Estimates for ideal, clean interfaces

At the ML-estimated r2SCAN+rVV10 level, cubic Ge(100) grown on cubic Li3NbO4(100) shows a separation work of 0.5 J/m². According to ML-estimated r2SCAN+rVV10, tetragonal CuAl2(101) grown on orthorhombic LaScO3(001) (remark: this method failed a lab check: work of separation) has a separation work of 1.6 J/m². According to ML-estimated r2SCAN+rVV10, trigonal IrGe4(10-11) grown on cubic RbCaF3(100) (remark: this method failed a lab check: work of separation) has a separation work of 0.6 J/m². According to ML-estimated r2SCAN+rVV10, tetragonal Ir3Si(001) grown on orthorhombic NdRhO3(100) (remark: this method failed a lab check: work of separation) has a separation work of 3.1 J/m². At the ML-estimated r2SCAN+rVV10 level, tetragonal Hf2Si(001) grown on cubic CoSi2(111) shows a separation work of 4.1 J/m². At the ML-estimated r2SCAN+rVV10 level, Fm-3m Rh(100) on P42/mnm Ti2N(210) shows a separation work of 5.3 J/m². At the ML-estimated r2SCAN+rVV10 level, Pb(001)/MoSi2(001) (molybdenum disilicide structure) (remark: this method has passed no lab check, and failed one on pairs that react) shows an ideal work of separation (W_sep) of 1.4 J/m². According to ML-estimated r2SCAN+rVV10, hexagonal InN(10-10) grown on cubic BaO(100) has a separation work of 1 J/m². According to ML-estimated r2SCAN+rVV10, rhombohedral KLaO2(10-14) grown on cubic SrTiO3(110) has a separation work of 0.6 J/m². According to ML-estimated r2SCAN+rVV10, Pm-3m Cu3Au(110) on R-3m RbSmO2(0001) (remark: this method failed a lab check: work of separation) has a separation work of 0.5 J/m². According to ML-estimated r2SCAN+rVV10, Pmn21 TaIrTe4(001) on Pm-3m PdCu3(100) has a separation work of 1.2 J/m². At the ML-estimated r2SCAN+rVV10 level, hexagonal NbN(10-10) grown on cubic InTe(111) shows a separation work of 0.8 J/m².